* Ag2TiS3 (space group No. 12): ML-r2SCAN vibrational free energy (298 K) -28 meV/atom
* InBi2 (space group Pa-3): ML-r2SCAN+rVV10 interband ε2 (3 eV) 13.5